Learned estimates of DFT results (not calculations).

1. LiZnVO4 in Pnma, orthorhombic: ML-r2SCAN+U CBM effective mass 4.9 m₀
2. CsAlTe2 in I-42d, tetragonal: ML-r2SCAN+rVV10 CBM effective mass 0.51 m₀